Approximate values from a learned model for possibly hypothetical materials

compound; symmetry; functional; shear modulus [GPa]
BiMnIn2S6; P21/m; ML-r²SCAN+rVV10; 18